Machine-learning estimates, not calculations

* CaNb$_{2}$O$_{4}$ (010)/MgBe$_{2}$N$_{2}$ (0001) interface: ML-predicted r²SCAN+rVV10 work per unit area to separate the interface into two free surfaces 0.58 J/m²
* BaNbO$_{3}$ (111)/WSe$_{2}$ (0001) interface: ML-predicted r²SCAN+rVV10 (remark: this method failed a lab check: work of separation) work per unit area to separate the interface into two free surfaces 1.46 J/m²
* SrHg (110)/Ge (100) interface: ML-predicted r²SCAN+rVV10 (remark: this method failed a lab check: work of separation) work per unit area to separate the interface into two free surfaces 1.71 J/m²
* Zr$_{3}$AlN (021)/TmAu (110) interface: ML-predicted r²SCAN+rVV10 work per unit area to separate the interface into two free surfaces 2.75 J/m²
* TiGe$_{2}$ (111)/Ba$_{2}$TiO$_{4}$ (001) interface: ML-predicted r²SCAN+rVV10 (remark: this method failed a lab check: work of separation) work per unit area to separate the interface into two free surfaces 0.84 J/m²
* Sn (110)/CaTi$_{2}$O$_{4}$ (001) interface: ML-predicted r²SCAN+rVV10 work per unit area to separate the interface into two free surfaces 1.38 J/m²
* TiO (201)/Ni$_{3}$Se$_{2}$ (01-12) interface: ML-predicted r²SCAN+rVV10 work per unit area to separate the interface into two free surfaces 2.12 J/m²
* TiSi$_{2}$ (111) (C54 structure) covered by Li (110): ML-predicted r²SCAN+rVV10 (remark: this method has passed no lab check, and failed one on pairs that react) reversible work per unit area to separate the interface into two free surfaces 1.78 J/m²